rhombohedral NiBr2(0001)/cubic ZnSe(110)
functional: ML-r2SCAN+rVV10 with HSE06 band edges
valence band discontinuity ΔEv (positive if higher in NiBr2): -1.09 eV

HgCr2Te3S in Imm2, no. 44
functional: ML-DFT (r2SCAN)
E_form: -0.48 eV atom⁻¹

CaYO2(O2) in Cm
functional: ML-hybrid DFT (HSE06)
high-frequency dielectric constant: 3.29

tetragonal BaTe3(101)/hexagonal WSe2(0001)
functional: ML-r2SCAN+rVV10 with HSE06 band edges
valence band discontinuity ΔEv (positive if higher in BaTe3): -0.04 eV

SrGe(AsO4)2 in C2/m, no. 12
functional: ML-DFT (r2SCAN)
electron effective mass: 0.46 m0

Cs3K3CaBr8 in R-3m, no. 166
functional: ML-r2SCAN+rVV10
effective mass of holes: 5.9 m0

Zr9Ta3NbFe3W4 in R3m
functional: ML-DFT (r2SCAN)
shear modulus G: 53 GPa

KLa2SbSe5 in R-3m, no. 166
functional: ML-r2SCANh
static dielectric constant κ: 30.8

Na8SnP4 in Fd-3m, no. 227
functional: ML-r2SCAN+rVV10
remark: without LO-TO splitting
maximum zone-center phonon frequency (no LO-TO splitting): 304 1/cm

NbF2 in Cmce, no. 64, 300 K
functional: ML-r2SCAN+rVV10
κ_lat without phonon-isotope scattering: 10.8 W m⁻¹ K⁻¹

Dy4PaSb3O16 in I-42d, no. 122, point defect Pa_Dy
functional: ML-DD-RSH-CAM
remark: further charges may be stable; 4f levels left out
(0/+1) thermodynamic transition level above the valence band edge: 4.89 eV

amorphous SiO2/HfO2 with a mixed-oxide dipole layer (75% Ti, 25% Na)
functional: ML-DFT (r2SCAN)
remark: a learned potential made the glass; this method failed a lab check; the HfO2 is largely crystalline
gate threshold voltage shift: -0.597 V

amorphous Ti71Co29
functional: ML-DFT (r2SCAN)
remark: a learned potential made the glass; the modulus is about 15% above a fully relaxed glass's
Young's modulus: 103 GPa

InSiAs in Imm2, no. 44, point defect H_i
functional: an ML model of the study of a defect (r2SCAN+rVV10, against HSE06's band edges)
remark: further charges may be stable
E_f(defect) at EF = (EV + EC)/2 for the most favorable chemical potentials: 1.59 eV

85.7SiO2–8.6B2O3–5.7P2O5 glass (mol%)
functional: ML-r2SCAN with HSE06's shift
remark: a learned potential made the glass; this method failed a lab check
predicted Tauc gap: 8.06 eV

SrLa2Te4 in I-42d, (100) surface
functional: ML-r2SCAN+rVV10
E_vac − E_VBM: 4.70 eV

Sn2SbTe in P4/mmm, no. 123, (103) surface plane
functional: ML-DFT (r2SCAN)
workfunction: 4.36 eV

YPd3 on a SiGe(110) substrate
functional: ML-r2SCAN with HSE06 band edges
remark: this method failed a lab check
n-type SBH: 0.73 eV

Fr2In2TeSe3 in C2, no. 5, point defect Se_Te, in the growth regime where the defect forms most readily
functional: ML-r2SCAN+rVV10 with HSE06 band edges
remark: further charges may be stable
energy of defect formation with the Fermi level at the gap centre: -0.12 eV

BaGa2GeTe5 in P21, no. 4, point defect Y_Ba
functional: ML-r2SCAN+rVV10 with HSE06 band edges
remark: further charges may be stable
(0/+1) thermodynamic transition level above the valence band edge: 1.22 eV

CaSnAs2Pb5O14 in Cmc21, no. 36
functional: ML-DFT (r2SCAN)
predicted bandgap energy: 2.88 eV

InSnVBr6 in P312
functional: ML-r2SCAN+U+rVV10
predicted bandgap energy: 0.23 eV

Sr2IrO4 in P-1, no. 2, (120) surface plane
functional: ML-DFT (r2SCAN)
workfunction: 3.52 eV

In38Ga11Ag5Se46 glass
functional: ML-r2SCAN+rVV10
remark: a learned potential made the glass
Young's modulus: 40.1 GPa